Machine-learning estimates for possibly hypothetical materials (not simulated directly)

compound; symmetry; system; theory; remark; result
rock-salt lithium fluoride (100)/rhombohedral Ca2PI(10-14) interface; -; -; ML-r2SCAN+rVV10 with HSE06 band edges; -; VBM of LiF relative to Ca2PI -5.99 eV
Ba3Nb5O15; R3m, No. 160; -; ML-r2SCAN, from the Fermi surface; -; average plasma frequency ω_p 1.51 eV
Mg14InSi; P4/mmm; (101) surface; ML-RPBE; -; OH adsorption energy (RPBE) -1.54 eV
ZnInScSe4; P-1; -; ML-r2SCAN+rVV10 and HSE06; -; static k value 13.9
C4H14N2O10Te2Sb2; P21/c; -; ML-r2SCAN+U+rVV10; -; electron effective mass 2.11 mₑ
Ni2PdPt3; P4/mmm, No. 123; -; ML-r2SCAN; -; plasma frequency ω_p 6.70 eV
silver(111) on delafossite-type copper aluminum oxide (01−12); -; -; ML-r2SCAN+rVV10; this method failed a lab check; work of interfacial separation per unit area 0.87 J/m^2
calcium zirconate/barium titanate heterostructure on a (001) SrTiO3 substrate; -; -; an ML model of a dielectric-dependent hybrid + SOC; this method failed a lab check; VBM of CaZrO3 relative to BaTiO3 -0.77 eV
BaB3O4(OH)3·H2O; P2_1/c, No. 14; -; ML-r2SCAN; -; effective mass (holes) 15.3 mₑ
Zn3Mo2O9; P2_1/m, No. 11; H_{i}; an ML model of the study of a defect (r2SCAN, against HSE06's band edges); further charges may be stable; E_form (mid-gap Fermi level, growth conditions favoring the defect) 0.54 eV
a-SiO2/a-HfO2 interface with V–Ga oxide interlayer (cation ratio 75:25); -; -; ML-r2SCAN; "a learned potential made the glass; this method failed a lab check; the HfO2 is largely crystalline"; V_t shift -0.105 V
TlHgNiCl6; C2, No. 5; -; ML-r2SCAN+U+rVV10; -; electron effective mass 6.7 mₑ
1L molybdenum diselenide contacted by cadmium(0001); -; -; ML-r2SCAN+rVV10; -; rigid work of separation 0.47 J/m^2
amorphous As26Ge11S63; -; -; ML-HSE06; a learned potential made the glass; predicted E_g excluding tail states 2.92 eV
Y2Au/3C-SiC(110); -; -; ML-r2SCAN; -; interfacial energy γ 1.50 J/m^2
amorphous Ti0.7Ta0.3O2.15 on monolayer MoTe2; -; -; ML-r2SCAN with hybrid band edges; "a learned potential made the glass; this method failed a lab check"; conduction band offset (CBO, barrier for electrons) 0.04 eV
Mg5PoSe3S; P1, No. 1; -; ML-DD-r2SCANH with spin-orbit coupling; -; predicted VBM–CBM gap 3.28 eV
NbGa3/indium phosphide (110); -; -; ML-r2SCAN with HSE06 band edges; this method failed a lab check; Schottky barrier to the conduction band 0.29 eV
CaMgSnSiP4; Pc; -; ML-r2SCAN; -; r2SCAN electronic dielectric constant 7.94
CuSi2P3; Cc, No. 9; Al_{Si}, at the defect's most favorable μ limit; ML-r2SCAN with HSE06 band edges; further charges may be stable; midgap formation energy 0.23 eV
CoGaO3; P63cm; (11-20) surface; ML-r2SCAN; -; E_vac − E_VBM 5.93 eV
Li10N3Cl; P2/c; -; ML-r2SCAN; -; electron effective mass 0.42 mₑ
BaTe4O9; C2/c, No. 15; (001) slab, from the bulk band edges; ML-r2SCAN; -; E_vac − E_VBM 5.63 eV
CuGa2RhS5; P2_1/m, No. 11; (10-1) slab; ML-r2SCAN; -; E_vac − E_VBM 5.41 eV